# A fitted model's guesses for materials that may not exist

When Ca₂(SO₃)(SO₄) in Cm, no. 8 is calculated with ML-r²SCAN (remark: without LO-TO splitting), the highest zone-center phonon frequency is 1154 cm⁻¹. We ran ML-r²SCAN on CuAsP in P21/c (remark: without LO-TO splitting) and found that its highest zone-center phonon frequency is 424 cm⁻¹. We ran ML-r²SCAN+rVV10 on Ba2PtAs in Fm-3m (remark: without LO-TO splitting) and found that its highest zone-center phonon frequency is 132 cm⁻¹. We ran ML-r²SCAN on Mg6AgSn4 in Cmmm (remark: without LO-TO splitting) and found that its highest zone-center phonon frequency is 239 cm⁻¹. When Sr₂MnSn₂O₈ in C2/m, no. 12 is calculated with ML-r²SCAN+U (remark: without LO-TO splitting), the highest zone-center phonon frequency is 650 cm⁻¹. We ran ML-PBEsol+U on CaMg₂P₂ in P-3m1, no. 164 (remark: without LO-TO splitting) and found that its highest zone-center phonon frequency is 326 cm⁻¹. When Sc₂Bi₂Au₃ClO₁₀ in I4/mmm, no. 139 is calculated with ML-r²SCAN (remark: without LO-TO splitting), the highest zone-center phonon frequency is 692 cm⁻¹. We ran ML-r²SCAN+rVV10 on Ge₃MoSe₆O₂ in P3m1, no. 156 (remark: without LO-TO splitting) and found that its highest zone-center phonon frequency is 639 cm⁻¹. When AgHSeO₄ in P2₁/c, no. 14 is calculated with ML-r²SCAN (remark: without LO-TO splitting), the highest zone-center phonon frequency is 3099 cm⁻¹. When ZrPtCr₂ in P4/nmm, no. 129 is calculated with ML-r²SCAN (remark: without LO-TO splitting), the highest zone-center phonon frequency is 261 cm⁻¹. We ran ML-r²SCAN+U on Ba₅YNp₂Sc₂O₁₅ in C2/c, no. 15 (remark: without LO-TO splitting) and found that its highest zone-center phonon frequency is 768 cm⁻¹. When SnNa₂C₆O₄S in C2/c, no. 15 is calculated with ML-r²SCAN+rVV10 (remark: without LO-TO splitting), the highest zone-center phonon frequency is 2035 cm⁻¹. When NaAuS4O14 in P1 is calculated with ML-r²SCAN+U (remark: without LO-TO splitting), the highest zone-center phonon frequency is 1398 cm⁻¹. We ran ML-r²SCAN on BaMo₂(PO₄)₃ in Cc, no. 9 (remark: without LO-TO splitting) and found that its highest zone-center phonon frequency is 1192 cm⁻¹. When Gd₂Sc₄Se₂SO₁₈ in C2/m, no. 12 is calculated with ML-r²SCAN (remark: without LO-TO splitting), the highest zone-center phonon frequency is 1009 cm⁻¹. When Ca₃W₂O₉ in C2/c, no. 15 is calculated with ML-HSE (remark: without LO-TO splitting), the highest zone-center phonon frequency is 939 cm⁻¹. When AgIn3As2Te2 in P-4m2 is calculated with ML-HSE (remark: without LO-TO splitting), the highest zone-center phonon frequency is 215 cm⁻¹. When ordered Ba₀.₅Ca₀.₅Nb₄O₁₁ in Pbcm, no. 57 is calculated with ML-r²SCANh (remark: without LO-TO splitting), the highest zone-center phonon frequency is 955 cm⁻¹. We ran ML-r²SCAN on HfSnP₂C₂O₁₂ in I-42d, no. 122 (remark: without LO-TO splitting) and found that its highest zone-center phonon frequency is 1472 cm⁻¹. When Li₃C₂Br in Cm, no. 8 is calculated with ML-r²SCAN+rVV10 (remark: without LO-TO splitting), the highest zone-center phonon frequency is 1893 cm⁻¹. When B₂H₆ZnO₆P₂ in P-1, no. 2 is calculated with ML-r²SCAN+rVV10 (remark: without LO-TO splitting), the highest zone-center phonon frequency is 3015 cm⁻¹. We ran ML-PBE0 on KPbIO6 in P312 (remark: without LO-TO splitting) and found that its highest zone-center phonon frequency is 681 cm⁻¹. We ran ML-r²SCAN+rVV10 on Ag₂MgSiTe₄ in I-42m, no. 121 (remark: without LO-TO splitting) and found that its highest zone-center phonon frequency is 349 cm⁻¹. We ran ML-r²SCAN on MgAl₅S₈ in F-43m, no. 216 (remark: without LO-TO splitting) and found that its highest zone-center phonon frequency is 430 cm⁻¹. We ran ML-r²SCAN+rVV10 on Tl₂Cr₂AsS₆ in C2/m, no. 12 (remark: without LO-TO splitting) and found that its highest zone-center phonon frequency is 344 cm⁻¹. When Zr₂BaRuBi₂ in I-42d, no. 122 is calculated with ML-r²SCAN (remark: without LO-TO splitting), the highest zone-center phonon frequency is 206 cm⁻¹. When Ge₃O₄ in P4₂/mbc, no. 135 is calculated with ML-r²SCANh (remark: without LO-TO splitting), the highest zone-center phonon frequency is 708 cm⁻¹. We ran ML-r²SCAN on SrTc₂P₄ in Pc, no. 7 (remark: without LO-TO splitting) and found that its highest zone-center phonon frequency is 475 cm⁻¹. When La₆Cu₄Ge₆Se₉ in P4/mmm, no. 123 is calculated with ML-r²SCAN+rVV10 (remark: without LO-TO splitting), the highest zone-center phonon frequency is 244 cm⁻¹. When TlAgBiCl₆ in C2, no. 5 is calculated with ML-r²SCAN+rVV10 (remark: without LO-TO splitting), the highest zone-center phonon frequency is 256 cm⁻¹. When CoAsO₃ in P1, no. 1 is calculated with ML-r²SCAN+U (remark: without LO-TO splitting), the highest zone-center phonon frequency is 830 cm⁻¹. We ran ML-r²SCAN+U on AgCu₃F₉ in P2₁, no. 4 (remark: without LO-TO splitting) and found that its highest zone-center phonon frequency is 546 cm⁻¹.